Surrogate-model predictions

Task: estimate the surrogate r2SCAN+rVV10 result for the cubic TiIr3(111)/cubic Ta(100) interface.
Answer: work of separation 5.24 J/m²

Task: estimate the surrogate r2SCAN+rVV10 result for the orthorhombic Co2Si(001)/hexagonal Nd(0001) interface.
Answer: work of separation 3.46 J/m²

Q: What does surrogate r2SCAN+rVV10 give for the cubic MgAu(100)/orthorhombic Rb2S5(001) interface (remark: this method failed a lab check: work of separation)?
A: The work of separation is 1.87 J/m².

Q: What does surrogate r2SCAN+rVV10 give for Pm-3m PdCu3(100) on C2/m Ni3Sn4(100)?
A: The work of separation is 2.88 J/m².

Q: What does surrogate r2SCAN+rVV10 give for the cubic MgPd(110)/hexagonal Ti2GaC(0001) interface?
A: The work of separation is 3.39 J/m².

Q: What does surrogate r2SCAN+rVV10 give for the monoclinic Ni3Sn4(100)/cubic PbTe(100) interface (remark: this method failed a lab check: work of separation)?
A: The work of separation is 1.32 J/m².

Q: What does surrogate r2SCAN+rVV10 give for the cubic TmIn3(110)/cubic Cu(111) interface?
A: The work of separation is 2.33 J/m².

Q: What does surrogate r2SCAN+rVV10 give for the tetragonal Ba2SnO4(001)/cubic SrF2(111) interface?
A: The work of separation is 0.34 J/m².

Q: What does surrogate r2SCAN+rVV10 give for the tetragonal CoPt(001)/cubic YPt2(110) interface?
A: The work of separation is 4.03 J/m².

Q: What does surrogate r2SCAN+rVV10 give for Pm-3n Cr3Si(111) on Fm-3m ZrO2(111) (remark: this method failed a lab check: work of separation)?
A: The work of separation is 3 J/m².

Q: What does surrogate r2SCAN+rVV10 give for the tetragonal Cu2ZnSnS4(100)/orthorhombic CoAsS(100) interface?
A: The work of separation is 0.92 J/m².

Q: What does surrogate r2SCAN+rVV10 give for the cubic LaPt2(100)/orthorhombic BaNb2O6(021) interface (remark: this method failed a lab check: work of separation)?
A: The work of separation is 1.52 J/m².

Q: What does surrogate r2SCAN+rVV10 give for the hexagonal YB2(10-11)/tetragonal In(110) interface?
A: The work of separation is 1.84 J/m².

Task: estimate the surrogate r2SCAN+rVV10 result for the hexagonal GaN(11-20)/orthorhombic LaInO3(110) interface.
Answer: work of separation 1.78 J/m²

Task: estimate the surrogate r2SCAN+rVV10 result for the tetragonal Bi2O2Se(101)/orthorhombic K2Se3(110) interface.
Answer: work of separation 0.44 J/m²

Task: estimate the surrogate r2SCAN+rVV10 result for P63/mcm Hf5Ge3(10-10) on Pm-3m KZnF3(110) (remark: this method failed a lab check: work of separation).
Answer: work of separation 2.12 J/m²